According to ML-r2SCAN+rVV10 and r2SCAN, GaSiAsSe in P-6m2 has a largest harvesting figure of 0.16 GPa.

According to ML-r2SCAN, Ta3PdAl2N in Fd-3m has a rms Fermi velocity of 2.71 ×10⁵ m/s.

At the ML-r2SCAN level, a Ni4IrPt3(010) slab in C2/m shows a tensile surface stress averaged over directions of 2.33 N/m.

According to ML-r2SCAN, TaTe6Ir3Pd26 in Cm has an interband ε2 (1.25 eV) of 38.5.